Surrogate-model predictions

* cubic HoTl (111) on top of trigonal Ti₃O (10-10): ML-estimated r²SCAN+rVV10 work of separation per unit area 2.77 J m-2
* cubic ThTe (110) on top of orthorhombic Ti₂Se (110): ML-estimated r²SCAN+rVV10 work of separation per unit area 2.09 J m-2
* tetragonal FeNi (101) on top of orthorhombic CaTi₂O₄ (021): ML-estimated r²SCAN+rVV10 work of separation per unit area 3.04 J m-2
* orthorhombic HfSi (110) on top of cubic NdCd (110): ML-estimated r²SCAN+rVV10 work of separation per unit area 2.38 J m-2
* cubic Ir (100) on top of cubic CdS (110): ML-estimated r²SCAN+rVV10 (remark: this method failed a lab check: work of separation) work of separation per unit area 2.18 J m-2
* hexagonal Ti (0001) on top of cubic PdAs₂ (110): ML-estimated r²SCAN+rVV10 work of separation per unit area 3.63 J m-2
* Cmcm TiSi2(010) on Fm-3m KF(100): ML-estimated r²SCAN+rVV10 (remark: this method failed a lab check: work of separation) work of separation per unit area 0.42 J m-2
* tetragonal BaO₂ (001) on top of tetragonal CuAlTe₂ (001): ML-estimated r²SCAN+rVV10 work of separation per unit area 0.48 J m-2